A fitted model's guesses (not calculations).

Q: What does ML-r2SCAN, quasi-harmonic to first order give for MgScO(BO3) [Pm]?
A: The direction-averaged linear expansion coefficient αL(300 K) computed with the r2SCAN functional is 8.0 ×10⁻⁶ K⁻¹.

Q: What does ML-r2SCAN, quasi-harmonic to first order give for BaSrLa₄Be₂O₁₀ [P2₁, monoclinic]?
A: The direction-averaged linear expansion coefficient αL(300 K) computed with the r2SCAN functional is 11.8 ×10⁻⁶ K⁻¹.

Q: What does ML-r2SCAN, quasi-harmonic to first order give for La₂Ni₄SiBi₃ [P4mm, tetragonal]?
A: The direction-averaged linear expansion coefficient αL(300 K) computed with the r2SCAN functional is 15.7 ×10⁻⁶ K⁻¹.

Task: estimate the ML-DFT-r2SCAN result for Ba₂Mg₂Al₂Zn₃Te₄S₆ [P1, triclinic].
Answer: mean linear CTE at 300 K 11.2 ×10⁻⁶ K⁻¹

Q: What does ML-r2SCAN, quasi-harmonic to first order give for UTcN2 [Pnma]?
A: The direction-averaged linear expansion coefficient αL(300 K) computed with the r2SCAN functional is 6.6 ×10⁻⁶ K⁻¹.

Task: estimate the ML-DFT-r2SCAN result for Zr₂GaC [R3m, rhombohedral].
Answer: mean linear CTE at 300 K 7.2 ×10⁻⁶ K⁻¹

Task: estimate the ML-r2SCAN, quasi-harmonic to first order result for PdV₈Ga₄Te₈ [R-3m, rhombohedral].
Answer: direction-averaged linear expansion coefficient αL(300 K) computed with the r2SCAN functional 13.2 ×10⁻⁶ K⁻¹

Task: estimate the ML-r2SCAN, quasi-harmonic to first order result for TiNbRu₂ [Fm-3m, cubic].
Answer: direction-averaged linear expansion coefficient αL(300 K) computed with the r2SCAN functional 7.1 ×10⁻⁶ K⁻¹